These calculated values have been blurred a little, so none is exact

β-Si3N4 (P63/m), one O atom in an interstitial position paired with the P-on-Si substitution at nearest-neighbour distance by approximate HSE06 → E_B (neutral) 3.15 eV
monoclinic ZrO2, complex of the Ga-on-Zr substitution and the C_O substitutional defect at nearest-neighbour separation by approximate HSE06 (remark: the host may rearrange around C_O(+4)) → binding energy for C_O(+4) + Ga_Zr(-1) → C_O–Ga_Zr(+3) 3.02 eV
polar orthorhombic HfO2, substitutional N on the O sublattice by approximate HSE06 → +1/0 transition level relative to the CBM (downward) 4.43 eV
h-BN (P63/mmc), first-neighbour pair formed by Be occupying one B site and C substituting for B by approximate HSE06 → binding energy, neutral complex from neutral partners 4.66 eV
InGaZnO4 (P2/m), nearest-neighbor pair of a F_i interstitial and F substituting for O, an ordered alloy by approximate HSE06 → +2/+1 thermodynamic level (from VBM) 0.08 eV
wurtzite GaN, Be_Ga-Li_Ga complex by approximate HSE06 → -2/-3 ionization level above the VBM 2.48 eV
diamond-cubic Ge, nearest-neighbour configuration of P at a site normally held by Ge and a single Sb atom replacing Ge by approximate HSE06 → neutral binding energy 0.06 eV
β-Ga2O3, 0 state of diffusing He interstitials by approximate HSE06 → migration barrier (along [0 1 0]) 0.6 eV
sapphire (Al2O3), nearest-neighbour configuration of Ti substituting for Al and C on the Al sublattice by approximate HSE06 (remark: C_Al–Ti_Al(-1) has rearranged away from the named sites; C_Al–Ti_Al(-3) has rearranged away from the named sites) → transition level above valence band (-1/-3) 6.12 eV
ZnO, S_i in the 0 charge state, wurtzite by approximate HSE06 → migration energy (in all three dimensions) 0.4 eV
3C-SiC, Al_Si-B_Si pair by approximate HSE06 (remark: Al_Si(0) may not be converged) → binding energy with pair and constituents neutral 0.75 eV
bixbyite In2O3, C_O-Hf_In pair by approximate HSE06 (remark: C_O–Hf_In(+7) may not be converged; the host may rearrange around C_O–Hf_In(+5); C_O–Hf_In(+5) may not be converged) → ε(+7/+5) − E_V 0.88 eV
α-quartz SiO2, F replacing an O atom next to Ge in place of one Si atom by approximate HSE06 → reaction energy gain for F_O(-1) + Ge_Si(0) → F_O–Ge_Si(-1) 1.83 eV
hexagonal La2O3, complex of Y substituting for La and the V_O defect at nearest-neighbour separation by approximate HSE06 (remark: a level of Y_La(-1) may be missing) → binding energy (Fermi level at the conduction band's bottom) 0.23 eV
rutile SnO2 (P42/mnm), Al substituting for Sn next to a Ta atom occupying a Sn site by approximate HSE06 → neutral-state association energy 2.08 eV
zinc-blende SiGe (F-43m), vacant Si site directly beside an interstitial F atom, an ordered alloy by approximate HSE06 (remark: v_Si–F_i(-2) can rearrange into a lower defect; F_i can rearrange into a lower defect) → binding energy (positive if they attract) (v_Si(-1) + F_i(-1) → v_Si–F_i(-2)) 0.82 eV